Estimated by a model fitted to DFT

With estimated r2SCAN+rVV10, we obtain for cubic HfO2(111) on OsSb2(110) a work of separation of 0.5 J/m².

Calculations on Li3Sb(110) on SiO2(001) (P41212) with estimated r2SCAN+rVV10 yield a work of separation of 2.1 J/m².

With estimated r2SCAN+rVV10, we obtain for CaMoO4(001) on t-ZrO2(001) a work of separation of 1.7 J/m².

Calculations on Y3Ge5(001) on LaOS(201) with estimated r2SCAN+rVV10 (remark: this method failed a lab check: work of separation) yield a work of separation of 1.9 J/m².

Calculations on SrGa4(101) on HfIr3(100) with estimated r2SCAN+rVV10 yield a work of separation of 4.3 J/m².

With estimated r2SCAN+rVV10, we obtain for Cu3Au(100) on BeSe(100) (remark: this method failed a lab check: work of separation) a work of separation of 1.6 J/m².

Calculations on Au(001) on GeO2(110) (rutile structure) with estimated r2SCAN+rVV10 (remark: this method failed a lab check: a work of adhesion's change between two substrates) yield a work of separation of 0.8 J/m².

Calculations on Ti3O(0001) on YAlO3(110) with estimated r2SCAN+rVV10 (remark: this method failed a lab check: work of separation) yield a work of separation of 2.8 J/m².

With estimated r2SCAN+rVV10, we obtain for Pmmn Cu3Al(100) on R-3m Sb2Te3(0001) (remark: this method failed a lab check: work of separation) a work of separation of 0.7 J/m².

Calculations on Fm-3m Cu(111) on Pm-3m Ca3PN(110) with estimated r2SCAN+rVV10 (remark: this method failed a lab check: work of separation) yield a work of separation of 1.1 J/m².

Calculations on Co2FeAl(111) on VNi3(001) with estimated r2SCAN+rVV10 yield a work of separation of 5.3 J/m².

Calculations on Ga2AsP(112) [zincblende (110)] on RbLaO2(10-14) with estimated r2SCAN+rVV10 yield a work of separation of 0.6 J/m².

Calculations on CuAl(10-1) on β-Co(100) with estimated r2SCAN+rVV10 yield a work of separation of 3.6 J/m².

With estimated r2SCAN+rVV10, we obtain for Pm-3m TiRu(111) on F-43m InP(111)A (remark: this method failed a lab check: work of separation) a work of separation of 3.4 J/m².

With estimated r2SCAN+rVV10, we obtain for SrHg(110) on NdN(100) (remark: this method failed a lab check: work of separation) a work of separation of 0.9 J/m².

With estimated r2SCAN+rVV10, we obtain for PmPo(100) on ThSe(100) a work of separation of 0.9 J/m².